formula & symmetry & case & method & remark & result \\
\hline
Sn$_{12}$P$_{31}$Se$_{57}$ glass (at.%) & - & - & ML-r²SCAN+rVV10 & a learned potential made the glass & elastic modulus 18 GPa \\
Sn$_{21}$Na$_{7}$Te$_{59}$Se$_{13}$ glass (at.%) & - & - & ML-r²SCAN+rVV10 & a learned potential made the glass & elastic modulus 22 GPa \\
NaB$_{8}$H$_{3}$O$_{14}$ & Immm, no. 71 & - & ML-DFT (r2SCAN) & - & ΔE$_{f}$ -2.3 eV per atom \\
V$_{2}$Ra$_{3}$O$_{8}$ & R$\bar{3}$m, no. 166 & oxygen self-interstitial & ML-r²SCAN with HSE06 band edges & further charges may be stable & charge-state transition level (0/-1) referenced to the VBM 3.1 eV \\
K4MgP14 & C2/c & (21-1) surface & ML-DFT (r2SCAN) & - & VBM depth below vacuum 4.3 eV \\
rhombohedral KDyTe2 & R-3m & lithium interstitial defect (Li_i) & an ML model of the study of a defect (r²SCAN+rVV10, against HSE06's band edges) & further charges may be stable & ΔH$_{f}$ of the defect at E$_{F}$ = E$_{VBM}$ + E$_{g}$/2 in its most favorable growth limit -0.1 eV \\
(SiO$_{2}$)$_{0.54}$(MgO)$_{0.25}$(ZrO$_{2}$)$_{0.21}$ glass & - & - & ML-DFT (r2SCAN) & a learned potential made the glass & static dielectric constant ε$_{0}$ 8 \\
ScIr$_{2}$ contact on Si(111) & - & - & ML-DFT (r2SCAN) & - & interface energy -0.5 J/m² \\
Mn2CdSiTe4 & I-42m & - & ML-r²SCAN+rVV10 & - & bulk modulus 40 GPa \\
(Al$_{2}$O$_{3}$)$_{0.301}$(SiO$_{2}$)$_{0.529}$(La$_{2}$O$_{3}$)$_{0.169}$ glass & - & - & ML-DFT (r2SCAN) & a learned potential made the glass & predicted electronic gap counting tail states 4.3 eV \\
R-3m KHoS2(10-14) on I-4 ZnAl2Te4(100) & - & - & ML-r²SCAN+rVV10 with HSE06 band edges & 4f levels left out & VBO (KHoS$_{2}$ relative to ZnAl$_{2}$Te$_{4}$) 0.8 eV \\
U$_{3}$Zr$_{8}$Ca$_{4}$TeO$_{32}$ & P1, no. 1 & - & ML-DFT (r2SCAN) & - & electron band mass 48 m0 \\
(NO)2(S2O7) & C2/c & - & ML-r²SCAN+rVV10 & - & bulk modulus 16 GPa \\
Na2Zn3InF3 & P21/c & - & ML-DFT (r2SCAN) & - & ΔE$_{f}$ -1.7 eV per atom \\
KTaO$_{3}$(110) grown on ZnAl$_{2}$Te$_{4}$(100) & - & - & ML-r²SCAN+rVV10 with HSE06 band edges & - & VBO (KTaO$_{3}$ relative to ZnAl$_{2}$Te$_{4}$) -1.7 eV \\
Cs$_{2}$PtC$_{4}$N$_{4}$Cl$_{2}$ & C2/c, no. 15 & - & ML-DFT (r2SCAN) & - & hole effective mass m$_{p}$* 6 m0 \\